rubidium yttrium iodide RbYI<sub>3</sub> [P-3, no. 147] by ML-r²SCAN+rVV10 shifted to the HSE06 gap => 589 nm birefringence 0.60
Pb2InVO6 [P21/c] by ML-r²SCAN shifted to the HSE06 gap => 589 nm birefringence 0.078
Ge<sub>2</sub>O(AsO<sub>4</sub>) [P-1, no. 2] by ML-r²SCAN shifted to the HSE06 gap => 589 nm birefringence 0.089
Ti<sub>2</sub>H<sub>23</sub>C<sub>30</sub>Br<sub>5</sub>N<sub>6</sub> [Cmcm, no. 63] by ML-r²SCAN+rVV10 shifted to the HSE06 gap => 589 nm birefringence 0.38
lithium actinium oxide LiAcO<sub>2</sub> [R-3m, no. 166] by ML-r²SCAN+U shifted to the HSE06 gap => 589 nm birefringence 0.049
Ba2AlH7 [C2/c] by ML-r²SCAN shifted to the HSE06 gap => 589 nm birefringence 0.039
barium nickel technetium oxide Ba<sub>4</sub>NiTc<sub>2</sub>O<sub>12</sub> [R-3m, no. 166] by ML-r²SCAN+U shifted to the HSE06 gap => 589 nm birefringence 0.062
rubidium potassium chromium oxide Rb<sub>3</sub>KCr<sub>2</sub>O<sub>8</sub> [P-3m1, no. 164] by ML-r²SCAN+U shifted to the HSE06 gap => 589 nm birefringence 0.027
C<sub>10</sub>H<sub>11</sub>I<sub>4</sub>GaN<sub>2</sub> [Cmc2<sub>1</sub>, no. 36] by ML-r²SCAN+rVV10 shifted to the HSE06 gap => 589 nm birefringence 0.237
Cs2NaAsS4 [C2/m] by ML-r²SCAN+rVV10 shifted to the HSE06 gap => 589 nm birefringence 0.049
C₁₁H₁₂AgClO₂ [P1̄, no. 2] by ML-r²SCAN+rVV10 shifted to the HSE06 gap => 589 nm birefringence 0.26
C<sub>12</sub>H<sub>10</sub>CuBrN<sub>4</sub> [P-1, no. 2] by ML-r²SCAN+rVV10 shifted to the HSE06 gap => 589 nm birefringence 0.46